Approximate values from a learned model for real and hypothetical materials (not calculations)

Crystal, Symmetry, Case, Method, Remark, Result
CaPt5, P6/mmm, (11-21) surface, ML-r2SCAN, -, specific surface energy 1.6 J/m²
amorphous Hf50Ge29Al21 oxynitride with 26% N, -, -, ML-r2SCAN+rVV10, a learned potential made the glass, formation energy per atom (E_form) -2.6 eV per atom
Ba3Zr2Sc8O4, P-3m1, -, ML-r2SCAN, -, intrinsic resistivity at 300 K 99 μΩ-cm
RbNbN₂, "Pbca, orthorhombic", "(010) slab, from the bulk band edges", ML-HSE06, -, IP 3.8 eV